Estimated by a model fitted to DFT

With ML-r2SCAN+rVV10, we obtain for Pb (001)/B-terminated CuAl2-structured Ta2B (001) (remark: this method has passed no lab check, and failed one on pairs that react) a work of interfacial separation per unit area of 1.8 J m-2. With ML-r2SCAN+rVV10, we obtain for Cmcm YGe3(010) on P21/m HfSe3(101) (remark: this method failed a lab check: work of separation) an interface separation energy of 3 J m-2. Calculations on a film of AgAlTe2 (110) on CuBSe2 (110) with ML-r2SCAN+rVV10 yield an interface separation energy of 0.3 J m-2. With ML-r2SCAN+rVV10, we obtain for P213 RhSi(110) on Fd-3m ScNi2(110) an interface separation energy of 4.6 J m-2. With ML-r2SCAN+rVV10, we obtain for Cmcm CsCuO(010) on P-3m1 SrMg2Bi2(10-11) an interface separation energy of 0.6 J m-2. Calculations on P63/mmc Ru(10-11) on Fm-3m Ni(111) with ML-r2SCAN+rVV10 yield an interface separation energy of 5.1 J m-2. Calculations on a film of HgCdTe2 (001) [zincblende (100)] on MgGeP2 (110) with ML-r2SCAN+rVV10 yield an interface separation energy of 0.4 J m-2. Calculations on a film of TaB (001) on BP (111)B with ML-r2SCAN+rVV10 (remark: this method failed a lab check: work of separation) yield an interface separation energy of 3.2 J m-2. Calculations on a film of Na3AgO2 (110) on InP (100) with ML-r2SCAN+rVV10 yield an interface separation energy of 1.3 J m-2. With ML-r2SCAN+rVV10, we obtain for Fm-3m VH2(111) on I4/mmm Pt2Si(100) an interface separation energy of 2.3 J m-2. Calculations on a film of LaCuOS (001) on Cu2HgSiTe4 (001) with ML-r2SCAN+rVV10 yield an interface separation energy of 1 J m-2. Calculations on a film of ScNi2 (110) on Hf (0001) with ML-r2SCAN+rVV10 yield an interface separation energy of 4.4 J m-2.